Predictions of a model fitted to DFT for real and hypothetical materials (not calculations)

ML-r2SCAN meta-GGA run on intermetallic La3Pt4Bi2 [No. 12] finished: interband ε2 (3 eV) = 13.4
ML-r²SCAN+rVV10 and r²SCAN run on AgAlGeS4 [No. 82] finished: largest shear thickness coupling k2 = 2.4 %
ML-r2SCAN meta-GGA run on LiMgCdAlO4 [Pc] finished: net moment = 0.000 μB per atom
ML-r²SCAN+SOC run on Cs3BiMoS2O12 [No. 15] finished: r2SCAN gap with the coupling = 3.22 eV
ML-r2SCAN meta-GGA run on Na2Rh6C [Fm-3m] finished: formation energy with spin-orbit coupling = 0.05 eV/atom
ML-r2SCAN meta-GGA run on lanthanum gallium germanide LaGaGe [No. 139] finished: absorption of a small sphere in water (400 to 700 nm) = 14.1 μm²/μm³
ML-r2SCAN meta-GGA run on intermetallic NiPt2Zn [No. 139] finished: cohesive energy = 4.75 eV/atom
ML-r2SCAN meta-GGA run on LiAl2Rh2Au [C2/m] finished: elastic constant (C12) = 105 GPa
an ML model of an independent-particle absorption spectrum (r²SCAN, shifted to HSE06's gap) run on lutetium niobium oxide LuNbO4 [No. 13] finished: birefringence at 589 nm = 0.127
ML-r2SCAN meta-GGA run on intermetallic Ca5Zr4Ag [No. 229] finished: interband ε2 (2 eV) = 13.6
ML-r²SCAN+rVV10 run on neodymium phosphide Nd4P3 [No. 166] finished: elastic constant (C12) = 40 GPa
ML-r2SCAN meta-GGA run on K2Zr3OF12 [No. 166] finished: elastic constant (C11) = 129 GPa